Approximate values from a learned model for known or invented materials (not first-principles results).

We ran ML-HSE06 on O vacancy in CaLaAgO3 (P21/m) (remark: further charges may be stable) and found that its donor level (0/+) above Ev is 2.03 eV.
When the v_O defect in tetragonal TiGeO4 (I4_1/a) is calculated with ML-HSE06 (remark: further charges may be stable), the donor level (0/+) above Ev is 3.14 eV.
When the Sr_Ag defect in tetragonal AlAgSe2 (I-42d) is calculated with ML-HSE06 (remark: further charges may be stable), the donor level (0/+) above Ev is 2.32 eV.
We ran ML-HSE06 on N on S's site in Cs2Se2S (Pmn21) (remark: further charges may be stable) and found that its donor level (0/+) above Ev is 0.46 eV.
When the Sb_Sn defect in orthorhombic SnSe2 (Fdd2) is calculated with ML-HSE06 (remark: further charges may be stable), the donor level (0/+) above Ev is 1.24 eV.
We ran ML-r2SCAN with HSE06 band edges on the Nb_Ti defect in monoclinic SnTiO4 (Cm) (remark: further charges may be stable) and found that its donor level (0/+) above Ev is 3.08 eV.
We ran ML-HSE06 on the F_S defect in orthorhombic ZrCuNaS3 (Cmcm) (remark: further charges may be stable) and found that its donor level (0/+) above Ev is 1.38 eV.
When N on O's site in ZnTa2O6 (Pbcn) is calculated with ML-r2SCAN with HSE06 band edges (remark: further charges may be stable), the donor level (0/+) above Ev is 1.41 eV.